Properties predicted by machine learning.

| Crystal | Symmetry | Method | Result |
|---|---|---|---|
| B5Lu3Na2O14 | Pnma | ML-r2SCAN | highest phonon frequency 1527 cm-1 |
| N5RuSr6 | Cmcm | ML-r2SCAN and HSE06 | reflectance below the gap 0.17 |